Y5Pt2P (I4/mcm, no. 140) / ML-r²SCAN / R at λ = 550 nm 47.2 %
Co5Cr4Pt (P4/mmm) / ML-r²SCAN / R at λ = 550 nm 59.8 %
CuAuGe2 (R-3m, no. 166) / ML-r²SCAN / R at λ = 550 nm 73.8 %
Ni4IrGa3 (Pmma, no. 51) / ML-r²SCAN / R at λ = 550 nm 57.0 %
BaSr5GaSiGePd5 (I4/mmm, no. 139) / ML-r²SCAN / R at λ = 550 nm 47.6 %
Ti3SiNi2Te12 (P4/nmm, no. 129) / ML-r²SCAN+rVV10 / R at λ = 550 nm 43.9 %
YZrMn12Co3Ge7 (P2, no. 3) / ML-r²SCAN / R at λ = 550 nm 50.7 %
Pd5Au4Sn (P4/m, no. 83) / ML-r²SCAN / R at λ = 550 nm 58.8 %